{"formula": "cubic BaZrO₃", "sg": "Pm3̄m", "case": "La_Ba center, at the chemical potential limit most favorable to the defect", "xc": "ML-r²SCAN with HSE06 band edges", "remark": "further charges may be stable", "formation energy for EF in the middle of the band gap [eV]": -1.55}
{"formula": "Fe₀.₅₂Al₀.₁₉B₀.₂₉ glass", "xc": "ML-r2SCAN", "remark": "a learned potential made the glass; the modulus is about 15% above a fully relaxed glass's", "Young's modulus E [GPa]": 187}
{"formula": "Si₀.₅₄Mg₀.₁₈Zn₀.₁₅B₀.₁₃O₁.₆₀₅ glass", "xc": "ML-r²SCAN+rVV10", "remark": "a learned potential made the glass", "mass density [g/cm3]": 2.75}
{"formula": "monoclinic Zn₈Cd₇HgCl₃₂", "sg": "P2₁/c", "case": "temperature: 300", "xc": "ML-r²SCAN+rVV10", "isotopically pure average lattice thermal conductivity at 300 K (r2SCAN, BTE) [W m-1 K-1]": 0.41}
{"formula": "HfPd9Al2", "sg": "P4/mmm", "xc": "ML-r2SCAN", "estimated band gap [eV]": 0.00}
{"formula": "amorphous Ta36B34Ti30 oxide", "xc": "ML-r²SCAN with HSE06's shift", "remark": "a learned potential made the glass; this method failed a lab check", "estimated optical band gap Eg from the Tauc plot [eV]": 4.39}
{"formula": "WC", "sg": "P-6m2", "xc": "ML-r2SCAN", "direction-averaged coefficient of linear thermal expansion (CLTE) at 300 K [×10⁻⁶ K⁻¹]": 3.6}
{"formula": "Sr3Zr6As5C6N9", "sg": "C2/m", "xc": "ML-r2SCAN", "bulk resistivity at room temperature [μΩ cm]": 60}
{"formula": "Ge₀.₂₄Si₀.₄₁Se₀.₃₅ glass", "xc": "ML-r2SCAN", "remark": "a learned potential made the glass", "static relative permittivity εr": 12.8}
{"formula": "Rh(001) on MoSi-ended Mo3Si(001) (A15 structure)", "xc": "ML-r²SCAN+rVV10", "remark": "this method failed a lab check", "reversible work per unit area to separate the interface into two free surfaces [J m⁻²]": 5.16}
{"formula": "triclinic Na₃GaO₃", "sg": "P1̄", "xc": "ML-r2SCAN", "static k value": 7.0}
{"formula": "monoclinic Tl₂SrO₄", "sg": "P2₁/m", "xc": "ML-r²SCANh", "static k value": 16.7}
{"formula": "orthorhombic Sr₃Ag₂Ge₇", "sg": "Cmmm", "xc": "ML-r2SCAN", "ΔHf [eV per atom]": -0.30}
{"formula": "hexagonal SrO (101̄1) surface", "sg": "P6₃/mmc", "xc": "ML-r2SCAN", "surface energy per unit area [J m⁻²]": 0.92}
{"formula": "P4/nmm NdOCl(001) on Fm-3m CaO(100), fit 2", "xc": "ML-r²SCAN+rVV10 with HSE06 band edges", "remark": "4f levels left out", "band offset VBM(NdOCl) − VBM(CaO) [eV]": -2.94}
{"formula": "amorphous Ta2Ba2O5 on 4H-SiC", "xc": "ML-r²SCAN with hybrid band edges", "remark": "a learned potential made the glass; this method failed a lab check", "electron barrier height [eV]": 0.14}
{"formula": "rhombohedral CdAs₂", "sg": "R3c", "xc": "ML-r²SCAN, quasi-harmonic to first order", "mean linear thermal expansion coefficient at 300 K from r2SCAN [×10⁻⁶ K⁻¹]": 8.6}
{"formula": "monoclinic Y₃RuGe₃", "sg": "C2/m", "xc": "ML-r2SCAN", "bulk modulus B [GPa]": 98}
{"formula": "Hf₀.₇₄Si₀.₁₇La₀.₀₉O₁.₉₅₅ glass", "xc": "ML-r²SCAN with HSE06's shift", "remark": "a learned potential made the glass; this method failed a lab check", "estimated optical band gap Eg from the Tauc plot [eV]": 5.67}
{"formula": "1L-ZrNCl/zirconium silicon sulfide", "xc": "ML-r²SCAN+rVV10 with HSE06 band edges", "remark": "this method failed a lab check", "n-type Schottky barrier height [eV]": 0.34}
{"formula": "orthorhombic CaMg₂Ga", "sg": "Cmcm", "xc": "ML-r2SCAN", "plasma energy [eV]": 3.99}
{"formula": "TaC on AlGaN2(10-10)", "xc": "ML-r²SCAN with HSE06 band edges", "remark": "this method failed a lab check", "n-type Schottky barrier height [eV]": 1.46}
{"formula": "monoclinic BiAlIr₂S₆", "sg": "P2₁/m", "case": "In_Al center", "xc": "ML-DD-RSH-CAM", "remark": "further charges may be stable", "trap level Et − Ev (+/0) [eV]": 0.01}
{"formula": "hexagonal PtSe₂", "sg": "P6₃/mmc", "xc": "ML-HSE06+D3", "remark": "without LO-TO splitting", "ω_max(Γ) [cm⁻¹]": 246}
{"formula": "CdCo2O4", "sg": "Fd-3m", "xc": "ML-HSE06", "electronic dielectric constant": 5.45}
{"formula": "monoclinic LiIn₅S₈", "sg": "Cm", "xc": "ML-r2SCAN", "conduction-band effective mass [m_0]": 0.202}
{"formula": "film of magnesium(0001) on silica(100) (rutile structure)", "xc": "ML-r²SCAN+rVV10", "remark": "this method failed a lab check", "reversible work per unit area to separate the interface into two free surfaces [J m⁻²]": 0.23}
{"formula": "tetragonal AgGaSe₂", "sg": "I4̄2d", "case": "Mg_Ga center", "xc": "ML-r²SCAN+rVV10 with HSE06 band edges", "remark": "further charges may be stable", "trap level Et − Ev (0/−) [eV]": 0.03}
{"formula": "Zr₀.₅₇La₀.₂₉Hf₀.₁₄O₁.₈₅₅ glass", "xc": "ML-r²SCAN+rVV10", "remark": "a learned potential made the glass", "mass density [g/cm3]": 6.26}
{"formula": "C10H9CoN3O6PV", "sg": "P-1", "xc": "ML-HSE06", "estimated band gap [eV]": 3.30}
{"formula": "monoclinic NaErO₂", "sg": "C2/c", "xc": "ML-r2SCAN", "static k value": 14.3}
{"formula": "orthorhombic Pb₂OClF(001)/tetragonal Sr₂Nb₅O₉(001)", "xc": "ML-r²SCAN+rVV10", "remark": "this method failed a lab check", "work per unit area to separate the interface into two free surfaces [J m⁻²]": 1.06}